Estimates for ideal, clean interfaces

{"compound": "I4/mmm ZrH2(101)/Fm-3m Al(110) stack", "method": "ML-predicted r2SCAN+rVV10", "W_sep [J/m²]": 1.9}
{"compound": "Pm-3m SrHg(100)/P63mc MoN(10-10) stack", "method": "ML-predicted r2SCAN+rVV10", "W_sep [J/m²]": 2.11}
{"compound": "Fm-3m Th(110) on Pm-3m TbMg(110)", "method": "ML-predicted r2SCAN+rVV10", "W_sep [J/m²]": 1.64}
{"compound": "P6/mmm LaCu2(10-11)/Pm-3m CoGa(110) stack", "method": "ML-predicted r2SCAN+rVV10", "W_sep [J/m²]": 2.66}
{"compound": "Fd-3m Si(110) on I4/mmm RbAgO(110)", "method": "ML-predicted r2SCAN+rVV10", "W_sep [J/m²]": 0.81}
{"compound": "TiN(001) on NiSi(011) (MnP structure)", "method": "ML-predicted r2SCAN+rVV10", "remark": "this method has passed no lab check, and failed one on pairs that react", "W_sep [J/m²]": 1.74}
{"compound": "P4/mbm Hf3Si2(111)/P42/mnm SnO2(100) stack", "method": "ML-predicted r2SCAN+rVV10", "remark": "this method failed a lab check: work of separation", "W_sep [J/m²]": 4.98}
{"compound": "P-3m1 SiTe2(10-10)/Pm-3m SrTiO3(100) stack", "method": "ML-predicted r2SCAN+rVV10", "remark": "this method failed a lab check: work of separation", "W_sep [J/m²]": 0.38}
{"compound": "P63/mmc Er(0001)/P-3m1 Li2CeP2(0001) stack", "method": "ML-predicted r2SCAN+rVV10", "remark": "this method failed a lab check: work of separation", "W_sep [J/m²]": 1.64}
{"compound": "P4/mcc TaTe4(100)/P42/mnm ZnSb2O6(100) stack", "method": "ML-predicted r2SCAN+rVV10", "remark": "this method failed a lab check: work of separation", "W_sep [J/m²]": 0.43}
{"compound": "F-43m InP(110)/Fm-3m RbI(110) stack", "method": "ML-predicted r2SCAN+rVV10", "W_sep [J/m²]": 0.32}
{"compound": "Pm-3m ThRh3(100) on Pnma CaSc2O4(100)", "method": "ML-predicted r2SCAN+rVV10", "remark": "this method failed a lab check: work of separation", "W_sep [J/m²]": 1.24}
{"compound": "R32 Ni3Se2(10-11) on Fm-3m HfC(100)", "method": "ML-predicted r2SCAN+rVV10", "W_sep [J/m²]": 1.42}
{"compound": "Pm-3m SrHg(110)/P-6m2 LiPd(0001) stack", "method": "ML-predicted r2SCAN+rVV10", "W_sep [J/m²]": 2.4}
{"compound": "interface between Ca(111) and TaN-terminated Ta2N(10−11) (ε-Fe2N structure)", "method": "ML-predicted r2SCAN+rVV10", "remark": "this method has passed no lab check, and failed one on pairs that react", "W_sep [J/m²]": 2.08}
{"compound": "Sr(001) on LaOCl(001) (matlockite structure)", "method": "ML-predicted r2SCAN+rVV10", "remark": "this method failed a lab check: a work of adhesion's change between two substrates", "W_sep [J/m²]": 0.36}
{"compound": "Fm-3m NiSi2(110)/Fm-3m K2O(111) stack", "method": "ML-predicted r2SCAN+rVV10", "remark": "this method failed a lab check: work of separation", "W_sep [J/m²]": 0.63}
{"compound": "P63mc ZnO(10-10) on P4/mmm K2PdCl4(111)", "method": "ML-predicted r2SCAN+rVV10", "W_sep [J/m²]": 0.48}
{"compound": "Pmn21 WTe2(001)/Pnma SnS(100) stack", "method": "ML-predicted r2SCAN+rVV10", "remark": "this method failed a lab check: work of separation", "W_sep [J/m²]": 0.34}
{"compound": "interface between Hf(0001) and SiO2(101) (α-cristobalite structure)", "method": "ML-predicted r2SCAN+rVV10", "remark": "this method failed a lab check: a work of adhesion's change between two substrates", "W_sep [J/m²]": 1.28}
{"compound": "interface between K(110) and BeO(10−10) (wurtzite structure)", "method": "ML-predicted r2SCAN+rVV10", "remark": "this method failed a lab check: a work of adhesion's change between two substrates", "W_sep [J/m²]": 0.41}
{"compound": "P4/mmm CoPt(001)/R3m NiS(02-21) stack", "method": "ML-predicted r2SCAN+rVV10", "W_sep [J/m²]": 3.19}
{"compound": "Pnma Ru4Si3(001)/R-3 BiI3(01-12) stack", "method": "ML-predicted r2SCAN+rVV10", "remark": "this method failed a lab check: work of separation", "W_sep [J/m²]": 1.19}
{"compound": "P4/nmm PaAs2(001) on Fm-3m Ir(110)", "method": "ML-predicted r2SCAN+rVV10", "W_sep [J/m²]": 3.77}
{"compound": "interface between W(110) and LaGaO3(100) (orthorhombic perovskite structure)", "method": "ML-predicted r2SCAN+rVV10", "remark": "this method failed a lab check: a work of adhesion's change between two substrates", "W_sep [J/m²]": 2.39}
{"compound": "P42/mnm TaO2(100) on Pm-3n Cr3Si(111)", "method": "ML-predicted r2SCAN+rVV10", "W_sep [J/m²]": 2.67}
{"compound": "Cu(001) on Pd-ended PdCoO2(0001) (delafossite structure)", "method": "ML-predicted r2SCAN+rVV10", "remark": "this method has passed no lab check, and failed one on pairs that react", "W_sep [J/m²]": 4.42}
{"compound": "Fm-3m Cu(111)/Fm-3m PaAs(100) stack", "method": "ML-predicted r2SCAN+rVV10", "W_sep [J/m²]": 2.25}
{"compound": "R-3m PdCoO2(01-15)/P21/c HfO2(10-1) stack", "method": "ML-predicted r2SCAN+rVV10", "remark": "this method failed a lab check: work of separation", "W_sep [J/m²]": 1.67}
{"compound": "I-42m Cu2WS4(001) on I-42d CuAlTe2(001)", "method": "ML-predicted r2SCAN+rVV10", "W_sep [J/m²]": 0.17}
{"compound": "I-42d CuGaS2(101)/F-43m ZnS(110) stack", "method": "ML-predicted r2SCAN+rVV10", "W_sep [J/m²]": 0.47}
{"compound": "Pbcn V2C(110)/P2/c ScTaO4(110) stack", "method": "ML-predicted r2SCAN+rVV10", "remark": "this method failed a lab check: work of separation", "W_sep [J/m²]": 3.13}